Values estimated by a neural network (not simulated directly).

[ML-r²SCAN] LiMg3ZnSi2Te7 (space group Cc): V/N = 32.1 Å³ per atom